Values estimated by a neural network for known or invented materials

Within ML-r²SCAN, NiRh4Zn5 in P4/mmm is found to have a plasma energy ħω_p of 5.9 eV. Within ML-r²SCAN, crystalline TiZrN2 in contact with a-Al2O3 (remark: a learned potential made the glass; this method failed a lab check) is found to have a gate electrode EWF of 3.2 eV.